amorphous H42B27N19C12 at 2.002 g/cm³ by ML-r²SCAN+rVV10 (remark: a learned potential made the glass) -> E 155 GPa
AlScCSe in R$\bar{3}$m, No. 166, temperature: 300 by ML-r2SCAN -> Tr(κ$_L$)/3 of the isotopically pure material at 300 K (BTE, r2SCAN functional) 16.3 W m⁻¹ K⁻¹
indium arsenide/In$_{0.4375}$Al$_{0.3125}$Ga$_{0.25}$As$_{0.0625}$Sb$_{0.9375}$ heterostructure, coherently strained to (001)-oriented In$_{0.3125}$Al$_{0.6875}$Sb by ML-HSE06 + spin-orbit coupling (remark: this method failed a lab check) -> valence-band offset (InAs minus In$_{0.4375}$Al$_{0.3125}$Ga$_{0.25}$As$_{0.0625}$Sb$_{0.9375}$) -0.28 eV
SiSn (3.125% Sn)/Si$_{0.28125}$Ge$_{0.59375}$Sn$_{0.125}$ heterostructure, coherently strained to (001)-oriented Si$_{0.25}$Ge$_{0.75}$ by ML-HSE06 + spin-orbit coupling (remark: this method failed a lab check) -> valence-band offset (Si$_{0.96875}$Sn$_{0.03125}$ minus Si$_{0.28125}$Ge$_{0.59375}$Sn$_{0.125}$) -0.61 eV
bilayer RuOCl2 by ML-r²SCAN+rVV10 (remark: this method failed a lab check) -> interlayer separation energy 0.270 J/m²
Na2SeO3 in P-3 by ML-HSE06 -> optical permittivity ε$_{opt}$ 2.57
NbBeSr$_2$O$_6$ in P4/mmm, No. 123 by ML-r²SCAN+U -> elastic shear modulus 87 GPa
Bi$_{12}$MgHo$_3$Te$_{15}$PS$_{10}$ in P6$_3$, No. 173 by ML-r2SCAN -> total (electronic + ionic) dielectric constant 47.0
Zr3Zn2 in P4/mbm, (100) surface by ML-r2SCAN -> electron work function 3.73 eV
BaS$_2$ in C2/c, No. 15, hydrogen in an interstitial position (H$_\text{i}$) by ML-r²SCAN+rVV10 with HSE06 band edges (remark: further charges may be stable) -> ε(+/0) − E$_v$ 1.44 eV
chalcopyrite-type zinc tin antimonide (110) contacted by tetragonal yttrium disilicide (103) by ML-r²SCAN+rVV10 with HSE06 band edges (remark: this method failed a lab check) -> Φ$_{Bn}$ 0.24 eV
C$_{13}$H$_9$BrFNO in Cc, No. 9 by ML-r²SCAN+rVV10 -> average electron effective mass 6.1 m₀
Ac3Dy2InCu10Ge2 in P3m1 by ML-r²SCAN+rVV10 (remark: 4f levels left out) -> estimated energy band gap 0.00 eV
Ca3Cu2O4Cl2 in I4/mmm by ML-r2SCAN -> m$_h$* 0.52 m₀
Zr$_4$C$_3$As in P6$_3$/mmc, No. 194 by ML-r2SCAN -> Drude plasma frequency 3.65 eV
Tb3CuSiS7 in P6_3, Tb on the Cu site by ML-r²SCAN with HSE06 band edges (remark: further charges may be stable; 4f levels left out) -> ε(0/-) − E$_v$ 2.75 eV